Machine-learning estimates, not calculations

4H-SiC, Zn on the Si sublattice next to the Pt-on-C substitution by surrogate HSE06 (remark: shallow levels aren't counted) → +2/+1 level relative to the VBM 0.7 eV
HfZrO4 [Pc], Te_O substitution beside a Te atom occupying an O site, an ordered alloy by ML-estimated HSE06 (remark: shallow levels aren't counted) → ε(+2/0) − E_V 2.35 eV
monoclinic HfO2, Ag_Hf-V_O pair by surrogate HSE06 (remark: shallow levels aren't counted) → transition level above valence band (0/-1) 1.53 eV
monoclinic ZrO2, Mg on Zr's site next to Te on O's site by ML-estimated HSE06 (remark: shallow levels aren't counted) → 0/-2 level relative to the VBM 2.53 eV
diamond cubic Si [Fd-3m], interstitial vanadium (V, which isn't a vacancy) next to interstitial vanadium (V, which isn't a vacancy) by surrogate HSE06 (remark: shallow levels aren't counted) → transition level ε(+/2+) measured from the VBM 0.42 eV